Machine-learning estimates

ML-r2SCAN+rVV10 with HSE06 band edges run on Ni(111) on top of ZnO(11−20) finished: Φ_Bn = 0.20 eV
ML-DFT (r2SCAN) run on NiPt2Sn3 in P212121 finished: modulus of elasticity in shear = 45.5 GPa
ML-r2SCAN+rVV10 run on In(101) on top of VSi2(0001) (remark: this method failed a lab check) finished: work of separation W_sep = 1.70 J m⁻²
ML-DFT (r2SCAN) run on SrAuAl4Ge2 in R-3m, rhombohedral finished: bulk elastic modulus = 73 GPa
ML-DFT (r2SCAN) run on BaAl2O4 in Pnma, orthorhombic, (001) facet finished: ionization potential = 4.73 eV
ML-r2SCAN+rVV10 run on melt-quenched amorphous Se59Sb17Ge15Sn9 (remark: a learned potential made the glass) finished: formation energy = -0.21 eV/atom
ML-r2SCAN+rVV10 run on melt-quenched amorphous Si0.51Zr0.49OxNy (N/(N+O) = 0.59) (remark: a learned potential made the glass) finished: Young's modulus of elasticity = 151 GPa
ML-DFT (r2SCAN) run on a-Fe65B30Ge5 (remark: a learned potential made the glass; the modulus is about 15% above a fully relaxed glass's) finished: Young's modulus of elasticity = 193 GPa